Machine-learning estimates, not calculations

| formula | functional | interface separation energy [J/m^2] |
|---|---|---|
| MoS2(0001) [P6_3/mmc] on an AlInP2(112) [P-4m2] [zincblende (110)] substrate | ML-predicted r2SCAN+rVV10 | 0.26 |
| P-6m2 TaN(10-11) on Cmmm BiTi8O7(010) | ML-predicted r2SCAN+rVV10 | 3.31 |